Surrogate-model predictions

Cmcm Pd3S(001)/I4/mcm CoSn2(110) stack by estimated r²SCAN+rVV10 -> work of separation 2.47 J/m²
I-43d Cu15Si4(110) on Pm-3m PrHg(110) by estimated r²SCAN+rVV10 -> work of separation 2.44 J/m²
Pm-3m NdZn(111)/I4/mmm Y2BiO2(103) stack by estimated r²SCAN+rVV10 -> work of separation 1.55 J/m²
Cmcm TiSi2(010)/I4/mcm Ta2Si(101) stack by estimated r²SCAN+rVV10 -> work of separation 3.95 J/m²
P63/mcm Sc5Si3(0001) on Pm-3m ZrRu(100) by estimated r²SCAN+rVV10 -> work of separation 4.15 J/m²
P63/mmc La(0001) on Pm-3m LaSn3(111) by estimated r²SCAN+rVV10 -> work of separation 1.92 J/m²
I4/mmm Na2HgO2(001)/Cmcm CaSO4(010) stack by estimated r²SCAN+rVV10 -> work of separation 0.37 J/m²
Pm-3m NdCd(100)/P-3m1 HfTe2(0001) stack by estimated r²SCAN+rVV10 -> work of separation 1.48 J/m²
P6_3/mmc Ru(10-10)/Cmcm YSi(111) stack by estimated r²SCAN+rVV10 -> work of separation 3.83 J/m²
P6_3/mmc Ru(0001)/P2_1/c Sr2B2O5(101) stack by estimated r²SCAN+rVV10 (remark: this method failed a lab check: work of separation) -> work of separation 0.55 J/m²
P6_3/mmc Nb2GaC(0001)/F-43m GaSb(111)A stack by estimated r²SCAN+rVV10 (remark: this method failed a lab check: work of separation) -> work of separation 2.86 J/m²
Pnma NiSi(011)/R-3m Sr2NI(10-11) stack by estimated r²SCAN+rVV10 (remark: this method failed a lab check: work of separation) -> work of separation 0.77 J/m²